Machine-learning estimates for materials that may not exist:

## Zn2VN3 in Cmc21, Mo incorporated on the vanadium sublattice (Mo_V)
ML-HSE06 hybrid DFT results
remark: further charges may be stable
(+/0) defect level above the top of the valence band: 2.16 eV